Machine-learning estimates, not calculations

Calculations on monoclinic NbTe2(10-1) on a rhombohedral AgScO2(01-12) substrate with ML-r²SCAN+rVV10 (remark: this method failed a lab check: work of separation) yield a work per unit area to separate the interface into two free surfaces of 0.31 J m⁻².
With ML-r²SCAN+rVV10, we obtain for cementite-type Cr3C(010) on a hexagonal ZnO(10-10) substrate (remark: this method failed a lab check: work of separation) a work per unit area to separate the interface into two free surfaces of 2.91 J m⁻².
Calculations on cubic SnF3(110) on an orthorhombic Sc2S3(001) substrate with ML-r²SCAN+rVV10 yield a work per unit area to separate the interface into two free surfaces of 0.7 J m⁻².
With ML-r²SCAN+rVV10, we obtain for Fm-3m K2O(110) on P21/m ZrS3(001) a work per unit area to separate the interface into two free surfaces of 0.48 J m⁻².
With ML-r²SCAN+rVV10, we obtain for orthorhombic PdGe(111) on an orthorhombic BaBr2(100) substrate (remark: this method failed a lab check: work of separation) a work per unit area to separate the interface into two free surfaces of 0.54 J m⁻².
With ML-r²SCAN+rVV10, we obtain for hexagonal Y5Ge3(10-10) on an orthorhombic NbB(010) substrate a work per unit area to separate the interface into two free surfaces of 3.28 J m⁻².
With ML-r²SCAN+rVV10, we obtain for cubic MgPd(111) on a rhombohedral YOF(0001) substrate (remark: this method failed a lab check: work of separation) a work per unit area to separate the interface into two free surfaces of 0.55 J m⁻².